Output of a DFT surrogate.

compound & symmetry & case & functional & result \\
\hline
KZr2Sn2BiO8 (101) surface & C2/c & - & an ML model of the study of adsorption in HSE06 (starting from r2SCAN's structures) & adsorption energy of OH by HSE06 0.61 eV \\
hafnium carbide (100) surface & Fm-3m & - & an ML model of the study of adsorption in HSE06 (starting from r2SCAN's structures) & adsorption energy of O by HSE06 0.27 eV \\
Ge8N5 & P-4m2 & (210) surface & an ML model of the study of adsorption in HSE06+D4 (starting from r2SCAN's structures) & adsorption energy of O by HSE06+D4 0.03 eV \\
TaAl (114) surface & Immm & - & ML-RPBE & adsorption energy of CO by RPBE -1.82 eV \\
Nd6Pt13Zn4 (100) surface & Pmmm & - & ML-r2SCAN meta-GGA & adsorption energy of CO by r2SCAN -1.81 eV \\
Mn5In2Ir13Pd3 (11-2) surface & P-1 & - & an ML model of the study of adsorption in HSE06+D4 (starting from r2SCAN+rVV10's structures) & adsorption energy of CO by HSE06+D4 -2.49 eV \\
Li4PdIn & Cmcm & (021) surface & ML-RPBE & adsorption energy of S by RPBE -2.23 eV \\
Co2Pd3 & I4/mmm & (109) surface & ML-r2SCAN meta-GGA & adsorption energy of H by r2SCAN -0.48 eV \\